Surrogate-model predictions

| Formula | Functional | Remark | Result |
|---|---|---|---|
| Os (0001)/K-terminated KMgF₃ (001) interface | estimated r2SCAN+rVV10 | this method failed a lab check: a work of adhesion's change between two substrates | reversible work per unit area to separate the interface into two free surfaces 0.35 J m-2 |
| I4̄2d CuAlSe₂ (110) on a P2₁/c SrNb₂O₆ (010) substrate | estimated r2SCAN+rVV10 | - | work per unit area to separate the interface into two free surfaces 0.8 J m-2 |
| P2₁/m ZrS₃ (001) on a P4/mbm RbAlF₄ (001) substrate | estimated r2SCAN+rVV10 | - | work per unit area to separate the interface into two free surfaces 0.11 J m-2 |
| P4/mmm NbRu (101) on an I4₁/amd HfSiO₄ (110) substrate | estimated r2SCAN+rVV10 | this method failed a lab check: work of separation | work per unit area to separate the interface into two free surfaces 1.9 J m-2 |
| P4₂/mnm MoO₂ (101) on a R3̄c InF₃ (112̄0) substrate | estimated r2SCAN+rVV10 | this method failed a lab check: work of separation | work per unit area to separate the interface into two free surfaces 1.78 J m-2 |
| I41/amd YPO4(100) on Fm-3m Mg2Si(110) | estimated r2SCAN+rVV10 | - | work per unit area to separate the interface into two free surfaces 1.27 J m-2 |
| I4/m Zr₅Te₄ (100) on a P4₂/mnm RuO₂ (100) substrate | estimated r2SCAN+rVV10 | - | work per unit area to separate the interface into two free surfaces 3.15 J m-2 |
| Fm3̄m Ca (110) on an I4/mmm Pt₂Si (112) substrate | estimated r2SCAN+rVV10 | - | work per unit area to separate the interface into two free surfaces 3.46 J m-2 |